Task: estimate the ML-GW (G0W0 from r²SCAN) result for Ba3Sr4Sn4 in Immm, orthorhombic.
Answer: estimated bandgap 0.48 eV

Q: What does ML-DFT (r2SCAN) give for Ni2(TaO4)F in C2/c, monoclinic (remark: without LO-TO splitting)?
A: The top zone-centre optical mode is 851 cm-1.

Q: What does ML-r²SCAN+rVV10 give for amorphous zirconium magnesium silicon oxynitride (Zr0.5Mg0.37Si0.13O0.652N0.652) (remark: a learned potential made the glass)?
A: The formation energy is -2.32 eV atom⁻¹.

Task: estimate the ML-DFT (r2SCAN) result for the (1 0 -1) Ta6B4C5 surface in C2/m, monoclinic.
Answer: Ead of H using r²SCAN -0.35 eV

Task: estimate the ML-r²SCAN+rVV10 result for KTlSrCl6 in P-31c, trigonal.
Answer: hole effective mass mp* 13.0 m_e

Task: estimate the ML-DFT (r2SCAN) result for Ca2AgGa7 in P4mm, tetragonal.
Answer: E_f -0.41 eV atom⁻¹

Task: estimate the ML-DFT (r2SCAN) result for the (110) surface of Hf8Ti4B6As3C6 in P4/mbm.
Answer: surface energy per unit area 1.95 J/m2

Task: estimate the ML-r²SCAN+rVV10 with HSE06 band edges result for Zn (10-10) (P63/mmc) on In2O3 (110) (Ia-3) (remark: this method failed a lab check).
Answer: n-type SBH -0.31 eV

Q: What does ML-r²SCAN with HSE06 band edges give for K_Ba in Ba3Sc2P4 in Pnnm, orthorhombic (remark: further charges may be stable)?
A: The (-/0) level relative to the valence band maximum is 0.12 eV.

Q: What does ML-HSE06+SOC give for the junction between CdTe and AlxGa1−xSb (x = 0.625) grown on CdTe(001) (remark: this method failed a lab check)?
A: The valence band offset Ev(CdTe) − Ev(Al0.625Ga0.375Sb) is -0.63 eV.

Task: estimate the ML-r²SCAN+rVV10 with HSE06 band edges result for Tl (0001)/ScN (001).
Answer: n-type SBH -0.17 eV

Q: What does ML-DFT (r2SCAN) give for the (100) surface of La12Co6Ni in Im-3?
A: The surface energy per unit area is 0.76 J/m2.

Task: estimate the ML model of a dielectric-dependent hybrid+SOC result for the junction between β-(AlxGa1−x)2O3 (x = 0.75) and β-(AlxGa1−x)2O3 (x = 0.375) grown on β-Ga2O3(001) (remark: this method failed a lab check).
Answer: conduction band offset Ec(β-Al0.75Ga1.25O3) − Ec(β-Al1.5Ga0.5O3) -0.64 eV

Q: What does ML-HSE06, on the structure from r²SCANh give for GeC in F-43m?
A: The electronic contribution to the relative permittivity at the HSE06 level is 7.02.

Task: estimate the ML-r²SCAN+rVV10 with HSE06 band edges result for Se_P in silicon diphosphide in Pbam, orthorhombic (remark: further charges may be stable).
Answer: (0/+) level relative to the valence band maximum 1.63 eV

Q: What does ML-hybrid DFT (HSE06) give for the (11-20) surface of Cs3RbMo2O8 in P-3m1 (from the bulk band edges)?
A: The ionization energy is 7.47 eV.